Surrogate-model predictions for real and hypothetical materials (not first-principles results).

[ML-r2SCAN] Cr3 O16 Ta3 Ti2 (P1) (remark: without LO-TO splitting): maximum zone-center phonon frequency (no LO-TO splitting) = 858 cm⁻¹
[ML-r2SCAN] Ag1 O2 Sc1 (P212121) (remark: without LO-TO splitting): maximum zone-center phonon frequency (no LO-TO splitting) = 636 cm⁻¹
[ML-r2SCAN] Hf4 N7 Sr1 (I4/mmm) (remark: without LO-TO splitting): maximum zone-center phonon frequency (no LO-TO splitting) = 1074 cm⁻¹
[ML-r2SCAN] As1 H1 N2 (P2/c) (remark: without LO-TO splitting): maximum zone-center phonon frequency (no LO-TO splitting) = 3775 cm⁻¹